# Approximate values from a learned model for materials that may not exist

Mg replacing Ga (Mg_Ga) in cubic GaAl3Sb4 (P-43m) was studied in ML-r2SCAN+rVV10 with HSE06 band edges (remark: further charges may be stable), where its (0/1−) charge transition level above the VBM equals 0.0 eV.
F replacing Se (F_Se) in monoclinic aluminum selenide (Al2Se3) (Cc) was studied in ML-r2SCAN with HSE06 band edges (remark: further charges may be stable), where its (0/1−) charge transition level above the VBM equals 2.0 eV.
Within ML-r2SCAN with HSE06 band edges, Li replacing Ca (Li_Ca) in orthorhombic BaCaSi (Pnma) (remark: further charges may be stable) is found to have a (0/1−) charge transition level above the VBM of 0.0 eV.
Within ML-r2SCAN+rVV10 with HSE06 band edges, F replacing P (F_P) in monoclinic K16Ga7SnP16 (P2_1/c) (remark: further charges may be stable) is found to have a (0/1−) charge transition level above the VBM of 1.2 eV.
V on Ti's site in TiSiO4 (F-43m) was studied in ML-r2SCAN with HSE06 band edges (remark: further charges may be stable), where its (0/1−) charge transition level above the VBM equals 4.7 eV.
F on O's site in BaCO3 (Pmmn) was studied in ML-r2SCAN with HSE06 band edges (remark: further charges may be stable), where its (0/1−) charge transition level above the VBM equals 3.7 eV.
Antisite S on the Si sublattice (S_Si) in orthorhombic Ag2SiS3 (Cmc2_1) was studied in ML-r2SCAN with HSE06 band edges (remark: further charges may be stable), where its (0/1−) charge transition level above the VBM equals 1.0 eV.
Within ML-DFT-HSE06, Al replacing Ga (Al_Ga) in orthorhombic barium gallate (BaGa2O4) (Imma) (remark: further charges may be stable) is found to have a (0/1−) charge transition level above the VBM of 4.6 eV.
Within ML-DFT-HSE06, Ni on Sn's site in ZnSnN2 (I-42d) (remark: further charges may be stable) is found to have a (0/1−) charge transition level above the VBM of 0.6 eV.
Ag on Cd's site in Cd2Si2AsP3 (C2) was studied in ML-r2SCAN with HSE06 band edges (remark: further charges may be stable), where its (0/1−) charge transition level above the VBM equals 0.2 eV.
C replacing As (C_As) in orthorhombic Sr3As4 (Fdd2) was studied in ML-DFT-HSE06 (remark: further charges may be stable), where its (0/1−) charge transition level above the VBM equals 1.0 eV.
Within ML-DFT-HSE06, Lu replacing Y (Lu_Y) in monoclinic Y2OS2 (P2_1/c) (remark: further charges may be stable) is found to have a (0/1−) charge transition level above the VBM of 3.5 eV.
Within ML-DD-RSH-CAM, P replacing Se (P_Se) in tetragonal Ag2CdGeSe4 (I-42m) (remark: further charges may be stable) is found to have a (0/1−) charge transition level above the VBM of 0.8 eV.
N replacing Se (N_Se) in tetragonal In2GeSe (I-42d) was studied in ML-DFT-HSE06 (remark: further charges may be stable), where its (0/1−) charge transition level above the VBM equals 0.0 eV.
Ti replacing Al (Ti_Al) in tetragonal Al2SiTe (I-42d) was studied in ML-DD-RSH-CAM (remark: further charges may be stable), where its (0/1−) charge transition level above the VBM equals 1.3 eV.
A missing Nb atom (v_Nb) in orthorhombic CaY2Nb2O9 (Cmc2_1) was studied in ML-r2SCAN with HSE06 band edges (remark: further charges may be stable), where its (0/1−) charge transition level above the VBM equals 1.7 eV.
Al replacing Sn (Al_Sn) in monoclinic Zn2Sn2As3P (C2) was studied in ML-r2SCAN+rVV10 with HSE06 band edges (remark: further charges may be stable), where its (0/1−) charge transition level above the VBM equals 0.0 eV.
Within ML-DD-RSH-CAM, antisite La on the S sublattice (La_S) in monoclinic LaEr3S6 (P2_1/m) (remark: further charges may be stable; 4f levels left out) is found to have a (0/1−) charge transition level above the VBM of 2.4 eV.
K replacing Ba (K_Ba) in tetragonal BaAg2O2 (I4_1/amd) was studied in ML-DFT-HSE06 (remark: further charges may be stable), where its (0/1−) charge transition level above the VBM equals 0.0 eV.
Sr on Al's site in Al2O3 (R-3c) was studied in ML-DFT-r2SCAN (remark: further charges may be stable), where its (0/1−) charge transition level above the VBM equals 1.8 eV.
O vacancy in Tl2Si4O9 (C2/m) was studied in ML-DFT-HSE06 (remark: further charges may be stable), where its (0/1−) charge transition level above the VBM equals 4.0 eV.
Within ML-r2SCAN with HSE06 band edges, Al replacing B (Al_B) in orthorhombic Bi3B5O12 (Pnma) (remark: further charges may be stable) is found to have a (0/1−) charge transition level above the VBM of 4.1 eV.
Ce on V's site in SrZn2(VO4)2 (P21/c) was studied in ML-r2SCAN with HSE06 band edges (remark: further charges may be stable), where its (0/1−) charge transition level above the VBM equals 1.9 eV.
F replacing S (F_S) in monoclinic scandium(III) sulfide (Sc2S3) (C2/m) was studied in ML-DFT-HSE06 (remark: further charges may be stable), where its (0/1−) charge transition level above the VBM equals 2.3 eV.